Estimates from a network trained on simulations

Compound	Symmetry	System	Method	Remark	E(0/-1) - E_VBM [eV]
Zn₂Sn₂SbP₃	C2, #5	antimony vacancy (V_Sb)	ML-r²SCAN with HSE06 band edges	further charges may be stable	0.53
ordered Cd₀.₅Zn₀.₅As₂	P4₁, #76	magnesium incorporated on the cadmium sublattice (Mg_Cd)	ML-DD-RSH-CAM	further charges may be stable	1.78
BiB3O6	P21/c	N on O's site	ML-DD-RSH-CAM	further charges may be stable	3.02
Ca₃MgS₄	Cmmm, #65	lithium incorporated on the magnesium sublattice (Li_Mg)	ML-DD-RSH-CAM	further charges may be stable	0.58
Cu₂MgSiSe₄	Pmn2₁, #31	aluminum incorporated on the silicon sublattice (Al_Si)	ML-r²SCAN with HSE06 band edges	further charges may be stable	0.09
Nb₂PS₁₀	P2₁2₁2, #18	nitrogen incorporated on the sulfur sublattice (N_S)	ML-HSE06	further charges may be stable	0.88
Cu₂CdSiTe₂S₂	Fmm2, #42	lithium incorporated on the cadmium sublattice (Li_Cd)	ML-HSE06	further charges may be stable	0.05
V₂Cr₈Cu₂GeSeS₁₆	P1, #1	vanadium vacancy (Vac_V)	ML-r²SCAN with HSE06 band edges	further charges may be stable	0.59